A fitted model's guesses

When amorphous Nb41Si24Sr24Fe11 oxide is calculated with ML-r2SCAN with HSE06's shift (remark: a learned potential made the glass; this method failed a lab check), the estimated E_Tauc is 4.42 eV.
We ran ML-r2SCAN with HSE06's shift on amorphous Sc-Sn-P (13 at.% Sn and 4 at.% P, balance Sc) (remark: a learned potential made the glass; this method failed a lab check) and found that its estimated E_Tauc is 2.56 eV.
When amorphous Se-La-Sb (15 at.% La and 10 at.% Sb, balance Se) is calculated with ML-r2SCAN with HSE06's shift (remark: a learned potential made the glass; this method failed a lab check), the estimated E_Tauc is 1.51 eV.
When amorphous Y66Co34 oxide is calculated with ML-r2SCAN with HSE06's shift (remark: a learned potential made the glass; this method failed a lab check), the estimated E_Tauc is 4.05 eV.
When amorphous zinc zirconium phosphorus oxide (Zr/(Zn+Zr+P) = 0.36, P/(Zn+Zr+P) = 0.17) is calculated with ML-r2SCAN with HSE06's shift (remark: a learned potential made the glass; this method failed a lab check), the estimated E_Tauc is 4.95 eV.
When amorphous Al53Si24Y23 oxide is calculated with ML-r2SCAN with HSE06's shift (remark: a learned potential made the glass; this method failed a lab check), the estimated E_Tauc is 6.15 eV.
We ran ML-r2SCAN with HSE06's shift on amorphous SiInON (31.6 at.% Si, 5.6 at.% In, 45.2 at.% O and 17.6 at.% N) (remark: a learned potential made the glass; this method failed a lab check) and found that its estimated E_Tauc is 4.34 eV.
We ran ML-r2SCAN with HSE06's shift on amorphous Se-As-Sb (29 at.% As and 18 at.% Sb, balance Se) (remark: a learned potential made the glass; this method failed a lab check) and found that its estimated E_Tauc is 1.36 eV.